formula	symmetry	case	functional	remark	result
monoclinic Sr₂BiInSe₅ (strontium bismuth indium selenide)	#6	Mg dopant on a Bi site (Mg_Bi), under the most favorable growth conditions for the defect	ML-r2SCAN+rVV10 with HSE06 band edges	further charges may be stable	defect formation energy at mid-gap 0.32 eV
trigonal Ge₂Te₃	#147	N dopant on a Te site (N_Te)	an ML model of the study of a defect (r2SCAN+rVV10, against HSE06's band edges)	further charges may be stable	ΔH_f of the defect at E_F = E_VBM + E_g/2 in its most favorable growth limit 2.67 eV
Ca2GdTaO6	Pmma	Gd on Ca's site, in the growth that favours it most	ML-r2SCAN with HSE06 band edges	further charges may be stable	defect formation energy at mid-gap -1.58 eV
tetragonal AgAl₃As₂Se₂	#115	As monovacancy (V_As), under the most favorable growth conditions for the defect	ML-r2SCAN with HSE06 band edges	further charges may be stable	defect formation energy at mid-gap 3.64 eV
tetragonal AgCuGaHfTe₄	#82	Ga-on-Hf antisite (Ga_Hf), under the most favorable growth conditions for the defect	ML-r2SCAN+rVV10 with HSE06 band edges	further charges may be stable	defect formation energy at mid-gap 0.27 eV
CuInS2	R-3m	Cu on In's site, in the growth that favours it most	ML-r2SCAN with HSE06 band edges	further charges may be stable	defect formation energy at mid-gap 1.02 eV
cubic calcia	#225	Co dopant on a Ca site (Co_Ca), under the most favorable growth conditions for the defect	ML-r2SCAN with HSE06 band edges	further charges may be stable	defect formation energy at mid-gap 1.02 eV
tetragonal ordered ZnSn₀.₅Si₀.₅N₂	#82	Sn monovacancy (V_Sn), under the most favorable growth conditions for the defect	ML-r2SCAN with HSE06 band edges	further charges may be stable	defect formation energy at mid-gap 6.37 eV
orthorhombic yttrium disulfide	#71	S monovacancy (V_S), under the most favorable growth conditions for the defect	ML-r2SCAN with HSE06 band edges	further charges may be stable	defect formation energy at mid-gap 0.68 eV
orthorhombic calcium gallate	#62	Ca self-interstitial (Caᵢ)	an ML model of the study of a defect (r2SCAN, against HSE06's band edges)	further charges may be stable	ΔH_f of the defect at E_F = E_VBM + E_g/2 in its most favorable growth limit 6.09 eV
rhombohedral lithium tantalate	#161	Sc dopant on a Ta site (Sc_Ta)	an ML model of the study of a defect (r2SCAN, against HSE06's band edges)	further charges may be stable	ΔH_f of the defect at E_F = E_VBM + E_g/2 in its most favorable growth limit 0.75 eV
rhombohedral BCl₂KO₃Zn₂	#155	Sc dopant on an O site (Sc_O), under the most favorable growth conditions for the defect	ML-r2SCAN with HSE06 band edges	further charges may be stable	defect formation energy at mid-gap 4.04 eV
rhombohedral BiCuO₂ (bismuth copper oxide)	#166	Bi monovacancy (V_Bi), under the most favorable growth conditions for the defect	ML-r2SCAN with HSE06 band edges	further charges may be stable	defect formation energy at mid-gap 2.16 eV
Be2Al3PN6	P31m	interstitial Co	an ML model of the study of a defect (r2SCAN, against HSE06's band edges)	further charges may be stable	ΔH_f of the defect at E_F = E_VBM + E_g/2 in its most favorable growth limit 5.07 eV
orthorhombic BaCdSe₄Si	#43	Cd monovacancy (V_Cd), under the most favorable growth conditions for the defect	ML-r2SCAN+rVV10 with HSE06 band edges	further charges may be stable	defect formation energy at mid-gap 0.55 eV
monoclinic silver indium molybdate	#13	Ge dopant on an In site (Ge_In), under the most favorable growth conditions for the defect	ML-r2SCAN with HSE06 band edges	further charges may be stable	defect formation energy at mid-gap 0.99 eV